ML-r2SCAN meta-GGA gives trigonal La2LuPt4Ge3 (P-3) a plasma frequency of 3.14 eV. ML-r2SCAN meta-GGA gives tetragonal LaRh6Si2 (P4/mmm) a plasma frequency of 3.91 eV. ML-r2SCAN meta-GGA predicts that tetragonal Li7Nd40Zr (P-4m2) has a plasma frequency of 1.59 eV. ML-r2SCAN meta-GGA gives tetragonal YMgTi14In2W16 (P4/mmm) a plasma frequency of 3.56 eV.